Machine-learning estimates, not calculations

crystal; case; functional; remark; result
3C-carborundum; tin–vacancy complex (Sn_Si–Vac_Si); estimated HSE06; shallow levels aren't counted; acceptor level (0/-) above Ev 1.39 eV
Si (elemental silicon); complex formed by a substitutional gallium atom and the vanadium interstitial; ML-HSE06; -; binding energy of the complex for Fermi level in the middle of the gap (> 0 is attractive) 0.97 eV
GaN (gallium(III) nitride); lithium–lithium complex (Li_i–Li_i); ML-predicted HSE06; -; binding energy of the complex for (Li_i–Li_i)^•• formed from Li_i^• + Li_i^• (> 0 is attractive) -0.29 eV
baddeleyite-type hafnium dioxide; nitrogen–nitrogen complex (N_i–N_i); ML-estimated HSE06; shallow levels aren't counted; transition level (2-/4-) above Ev 4.1 eV